crystal, functional, remark, formation energy per atom (ΔE_f) [eV atom⁻¹]
"melt-quenched amorphous Si–Mg–O–N (33.8 at.% Si, 4.2 at.% Mg, 42.1 at.% O and 19.8 at.% N)", ML-r²SCAN, a learned potential made the glass, -2.2
amorphous Sb31Ge11S58, ML-r²SCAN+D3, a learned potential made the glass, -0.2